Surrogate-model predictions

Calculations on substitutional N on the C sublattice beside Be replacing a Si atom in 3C-SiC with estimated HSE06 yield a binding energy (positive if they attract) (Be_Si(-2) + N_C(+1) → Be_Si–N_C(-1)) of 1.79 eV. With estimated HSE06, we obtain for Se on O's site next to interstitial N in monoclinic HfO2 a binding energy (positive if they attract) (Se_O(+2) + N_i(+1) → Se_O–N_i(+3)) of 0.64 eV.